Machine-learning estimates, not calculations

Compound  Theory  Remark  Result
Pd5B2(100) on top of Ba3P2O8(0001)  ML-predicted r2SCAN+rVV10  this method failed a lab check: work of separation  work of interfacial separation 1.12 J m-2
Os(10-11) on top of YCuS2(100)  ML-predicted r2SCAN+rVV10  this method failed a lab check: work of separation  work of interfacial separation 2.13 J m-2
Li2O(111) on top of AgCuS(100)  ML-predicted r2SCAN+rVV10  -  work of interfacial separation 0.32 J m-2
R-3m Sb(0001) on I4/mmm BaO2(001)  ML-predicted r2SCAN+rVV10  this method failed a lab check: work of separation  work of interfacial separation 0.39 J m-2
Ni(111) on a V-terminated SrVO3(001) (cubic perovskite type) substrate  ML-predicted r2SCAN+rVV10  this method has passed no lab check, and failed one on pairs that react  work of separation (WoS) 1.8 J m-2
PdCoO2(01-12) on top of cubic GaN(111)A  ML-predicted r2SCAN+rVV10  this method failed a lab check: work of separation  work of interfacial separation 2.18 J m-2
ScPd3(100) on top of Rh(111)  ML-predicted r2SCAN+rVV10  -  work of interfacial separation 4.35 J m-2
P42/mnm Ti2N(110) on Fm-3m LaSb(100)  ML-predicted r2SCAN+rVV10  -  work of interfacial separation 1.87 J m-2
P63mc MoN(10-10) on Cmcm CaAg(001)  ML-predicted r2SCAN+rVV10  -  work of interfacial separation 2.28 J m-2
Pm-3m HfIr3(111) on Fm-3m AcH2(111)  ML-predicted r2SCAN+rVV10  -  work of interfacial separation 2.75 J m-2
Y2C(0001) on top of MnBi(10-10)  ML-predicted r2SCAN+rVV10  -  work of interfacial separation 1.85 J m-2
P4/mmm TaRu(101) on P4/nmm LaSF(001)  ML-predicted r2SCAN+rVV10  this method failed a lab check: work of separation  work of interfacial separation 1.77 J m-2